Estimates from a network trained on simulations for real and hypothetical materials

Calculations on the Cd2SeTe(001)–RuO2 interface with ML-DFT (r2SCAN) yield an interfacial energy σ of 0.03 J/m2.
Calculations on a (211)-oriented ScN3 surface (Pm-3m) with ML-DFT (r2SCAN) yield a work function of 3.92 eV.
Calculations on 2L-LaCl(OH)2 with ML-r²SCAN+rVV10 (remark: this method failed a lab check) yield a separation energy per unit area of 0.666 J/m2.
Calculations on a ReY gate on a-ZrO2 with ML-DFT (r2SCAN) (remark: a learned potential made the glass; this method failed a lab check) yield an effective work function of 3.53 eV.
With ML-DFT (r2SCAN), we obtain for the (01-12) surface of Ta2NiBe3 (R-3m) a work function of 4.20 eV.
Calculations on Fe4Re3 (P1) with ML-DFT (r2SCAN) yield a shear modulus of 106 GPa.
Calculations on Ba0.41B0.38Si0.21O1.4 glass with ML-r²SCAN+rVV10 (remark: a learned potential made the glass) yield an elastic modulus (E) of 44.9 GPa.
With ML-r²SCAN+rVV10, we obtain for ZrO2-terminated BaZrO3(001) covered by Zn(0001) (remark: this method failed a lab check) an interface separation energy of 0.78 J/m2.
Calculations on NiMgSi (Imma) with ML-PBEsol + spin-orbit coupling yield a room-temperature resistivity of 15.2 μΩ-cm.
Calculations on SnCdK2TeSeS2 (P1) with ML-r²SCAN+rVV10 yield a B0 of 21.7 GPa.
Calculations on a neutral missing oxygen atom in Gd4Ge3O12 (I-43d) (O-rich regime) with ML-DFT (r2SCAN) yield an E_f of 3.85 eV.
Calculations on Fd-3m Si(100) on P43212 MgP2(001) with ML-r²SCAN+rVV10 with HSE06 band edges yield a valence band lineup (Si measured from MgP2) of 0.85 eV.
With ML-r²SCAN+rVV10, we obtain for the tetragonal PaAs2(001)/cubic TiC(100) interface, fit 2 (remark: this method failed a lab check) a work of separation per unit area of 1.42 J/m2.
With ML-DFT (r2SCAN), we obtain for Bi2Cu12Hf3Te14Se (C2/c) a ΔEf of -0.34 eV/atom.
With ML-r²SCAN with HSE06 band edges, we obtain for V3Ge on AlN(000-1) (remark: this method failed a lab check) a Schottky barrier height for electrons of 2.33 eV.
With ML-r²SCAN+rVV10, we obtain for Sr2SeBr2 (R-3m) a predicted band gap of 3.71 eV.